These calculated values have been blurred a little, so none is exact

{"formula": "wurtzite GaN", "case": "Cd occupying one Ga site immediately neighbouring Cd occupying one Ga site", "xc": "approximate HSE06", "stabilization energy of the pair in Cd_Ga(-1) + Cd_Ga(0) → Cd_Ga–Cd_Ga(-1) [eV]": 0.27}